Surrogate-model predictions for real and hypothetical materials:

[ML-r2SCAN+rVV10] K4SnSiS6(010) surface in P1, triclinic: surface energy = 0.30 J/m²
[ML-r2SCAN with HSE06 band edges] V3Sb/O-terminated diamond(110) interface (remark: this method failed a lab check): n-type Schottky barrier height = 3.14 eV
[ML-HSE06 + spin-orbit coupling] In0.625Ga0.375As0.5625P0.4375/MgS0.5625Se0.125Te0.3125 heterostructure (substrate: GaAs(001)) (remark: this method failed a lab check): conduction band lineup (MgS0.5625Se0.125Te0.3125 measured from In0.625Ga0.375As0.5625P0.4375) = 0.78 eV
[ML-r2SCAN+rVV10 with HSE06 band edges] Fm-3m SrO(100) contacted by I4/mmm Y2BiO2(103) (remark: this method failed a lab check): n-type Schottky barrier height = 1.66 eV
[ML-r2SCAN] TiMn2O6(100) surface in P4_2/mnm, tetragonal: IP = 7.54 eV
[ML-r2SCAN+rVV10 with HSE06 band edges] single-layer MoSi2N4 in contact with RhTe2 (remark: this method failed a lab check): n-type Schottky barrier height = 1.43 eV
[ML-r2SCAN] Al0.54Fe0.29Sr0.17 metallic glass (remark: a learned potential made the glass): ΔEf = -0.05 eV per atom
[ML-r2SCAN+rVV10] Cmcm TaB(111)/P-3m1 La2O3(0001) (remark: this method failed a lab check): work of separation = 1.88 J/m²
[ML-HSE06 + spin-orbit coupling] Zn0.75Mg0.25O/Ga0.9375Al0.0625N heterostructure (substrate: ZnO(10−10)) (remark: this method failed a lab check): conduction band lineup (Al0.0625Ga0.9375N measured from Mg0.25Zn0.75O) = 0.04 eV
[ML-r2SCAN] SnTiSiO6(10-12) surface in P312, trigonal: surface energy = 1.26 J/m²
[ML-HSE06] GaAlGe in Fdd2, orthorhombic: estimated E_gap = 0.00 eV
[ML-r2SCAN] Y4AuO4(NO4)3 in P1, triclinic: estimated E_gap = 1.63 eV
[ML-r2SCAN+rVV10] LaYF5(102) surface in P4/mmm, tetragonal: surface energy = 0.63 J/m²
[ML-PBEsol] Fe2MnAl in Immm, orthorhombic: electron-phonon resistivity at 300 K = 49 μΩ cm
[ML-r2SCAN+rVV10 with HSE06 band edges] single-layer MoSi2N4 in contact with TaN(110) (remark: this method failed a lab check): n-type Schottky barrier height = -0.01 eV
[ML-r2SCAN+rVV10] Fm-3m ZrN(100)/I-43m Ca4Al6O13(100) (remark: this method failed a lab check): work of separation = 1.00 J/m²
[ML-r2SCAN+rVV10] amorphous aluminum hafnium silicon oxynitride (Hf/(Al+Hf+Si) = 0.32, Si/(Al+Hf+Si) = 0.27, N/(N+O) = 0.46) (remark: a learned potential made the glass): density (d) = 5.61 g/cc
[ML-r2SCAN] CuW6(11-23) surface in R-3m, rhombohedral: work function Φ = 4.49 eV
[ML-r2SCAN with HSE06 band edges] Sr3Y4O9 in R3, rhombohedral, In_Sr defect, Δμ at the growth limit of lowest defect ΔHf (remark: further charges may be stable): formation energy (EF = Eg/2) = 0.53 eV
[ML-r2SCAN with HSE06 band edges] C6H4N2O2S in P21/c, Er on H's site (remark: further charges may be stable; 4f levels left out): (1+/0) thermodynamic transition level above the valence band edge = 1.41 eV
[ML-r2SCAN+rVV10 with HSE06 band edges] Pm-3m BaSnO3(110) contacted by Cmcm TiSi2(010), coincidence cell 2 (remark: this method failed a lab check): n-type Schottky barrier height = -0.61 eV
[ML-r2SCAN+rVV10 with HSE06 band edges] R-3m Bi2Se3(0001) contacted by I4_1md NbP(001) (remark: this method failed a lab check): n-type Schottky barrier height = -0.58 eV
[ML-r2SCAN] YLu5Ni6 in P4/mmm: ΔEf = -0.40 eV per atom
[ML-r2SCAN+rVV10] C22H18N4O2 in P-1, triclinic: conduction-band effective mass = 5.2 m0